formula; symmetry; method; remark; result
In0.125Ga0.875N/In0.0625Al0.75Ga0.1875N on GaN(0001); -; ML-HSE06+SOC; this method failed a lab check; electron barrier from In0.125Ga0.875N into In0.0625Al0.75Ga0.1875N 1.06 eV
(ClH4)2In2B2P4O16(OH)2; P-1, #2; ML-r2SCAN meta-GGA; -; optical dielectric constant 2.53